None of the values below was calculated or measured; each is a machine-learned estimate of what the named method would yield. Some random noise has been added.

The ML-estimated HSE interstitial trapping energy for a single Mo interstitial held at the vacancy-dopant cluster Al4V in silicon (remark: all defects neutral) is about 2.2 eV.
The ML-estimated HSE number for the incremental interstitial binding energy of the complex formed when a single Cr interstitial joins a vacancy with one Ga on neighbouring lattice sites in diamond cubic Si (Fd-3m) (remark: all defects neutral) is about 2.7 eV.
In the case of the complex formed by substitutional vanadium and substitutional Sc in diamond cubic silicon (Fd-3m), the E_bind (neutral pair from neutral constituents, positive if bound) from ML-estimated HSE is about 3.5 eV.
What does ML-estimated HSE give for the complex binding energy (neutral pair from neutral constituents, positive if bound) of Re on Si's site next to interstitial Au in diamond cubic Si (Fd-3m)? 1.2 eV.
Modelling the Ag interstitial held at the vacancy-dopant cluster Se2V in diamond cubic Si (Fd-3m, #227) with ML-estimated HSE, one finds that the trap binding energy (last interstitial only, all species neutral, positive if trapped) is 3.5 eV.
The ML-estimated HSE binding energy (positive if they attract) (between neutral defects) for a Nb substitutional next to a Br substitutional in diamond-cubic Ge is 1.9 eV.
Result for a nearest-neighbor V(Ge)–Cu(Si) pair in zinc-blende SiGe (ordered alloy phase), ML-estimated HSE level, binding energy of the complex for neutral pair from neutral constituents (energy released on pairing): 1.5 eV.
The entry for a pair made of a substitutional P impurity and interstitial W in Si (silicon) records the ML-estimated HSE binding energy of the complex for neutral pair from neutral constituents (> 0 is attractive) as 0.4 eV.
Method: ML-estimated HSE; property: overall cluster binding energy (all species neutral, positive when more stable than the fully separated parts); structure: a single NAs2V defect in diamond cubic Si (Fd-3m); value: about 5.67 eV.
Evaluating the binding energy (positive if they attract) (between neutral defects) for a nearest-neighbor Pdᵢ–Auᵢ pair in zinc-blende SiGe (F4̄3m, #216, long-range-ordered alloy) with ML-estimated HSE gives 1.2 eV.
Density functional theory with ML-estimated HSE puts the binding energy (positive if they attract) (between neutral defects) for interstitial Mn neighboring Cu incorporated on the Ge sublattice (Mn_i–Cu_Ge) in zinc blende Si0.5Ge0.5 (ordered arrangement of the alloy atoms) at 1.86 eV.
For reference, the ML-estimated HSE pairing energy (neutral pair from neutral constituents, positive means attraction) for interstitial Mn next to interstitial Ni in diamond-cubic Ge (Fd-3m) is 1.5 eV.
In ML-estimated HSE, the association energy for neutral defects (energy released on pairing) associated with the O$_{i}$–Sr$_{Si}$ center in diamond cubic Si is about 2.0 eV.
The ML-estimated HSE complex binding energy (positive if bound) for neutral pair from neutral constituents for a defect pair of interstitial boron and substitutional lithium in Ge is about 4.0 eV.
